Estimates, from a fitted model

Each compound, then its ML-estimated thermal conductivity [W/(m K)]
KInTe2O8 | 3.6
CoH3 | 19
Ge₀.₆₅Pb₀.₃₅ (Fd-3m) | 5.3
Cu₃NbS₃.₈₅Se₀.₁₅ (P-43m) | 3.7
CsYS₂ | 2.3
Zr₀.₈Ti₀.₂CoSb | 12
NaGdTe₂ | 1.4
MgSnP2 | 7.8
GaSiTe3 | 1.1
CuCr₁.₃Ni₀.₇Se₄ (Fd-3m) | 1.7
PdAs₃ | 11
RuAg₂I₆O₁₈ | 1.0
Cu3NbS3.44Se0.56 | 2.8
F₁₁NaSrZr₂ (I4₁/a) | 1.4
Re₃Te₄Cl | 1.3
Eu(InO2)3 | 5.7
cadmium germanium nitride | 21
Cd2SiS4 | 1.6
LaCo₄P₁₂ | 9
BaTi(PS₄)₂ | 1.0
SrEr₃Zn₂Sb₅ | 1.3
W₃Se₄Cl | 3.8
Cd0.95Mg0.05Se | 4.1
TlBiSb₂ | 8